Rough figures, taken from calculations and perturbed at random

approximate HSE06 predicts that an extra, interstitial nitrogen atom beside tin at a hafnium site in monoclinic HfO2 (remark: N_i can rearrange into a lower defect) has a binding energy of the complex formed via Sn_Hf(0) + N_i(-1) → Sn_Hf–N_i(-1) of 0.14 eV.